crystal  space group  theory  heat of formation [eV per atom]
Ca3Mg2SiBi4P  R-3c, #167  ML-r2SCAN+rVV10  -0.6
Li6SrMg4Ge2S2Se2  R-3m, #166  ML-r2SCAN  -1.1